Estimates for ideal, clean interfaces

Crystal & Functional & Interfacial work of separation [J m⁻²] \\
\hline
Ta₅Si₃ (110)/TiAl₃ (101) junction & ML-r2SCAN+rVV10 & 4.53 \\
WTe₂ (001)/Pd₂B (010) junction & ML-r2SCAN+rVV10 & 1.02 \\